Compound  Space group  Case  Method  Defect formation enthalpy ΔH_f [eV]
ordered Zr₀.₅Ti₀.₅Nb₂  P2/m  neutral Zr vacancy, Zr-rich  ML-r2SCAN  2.9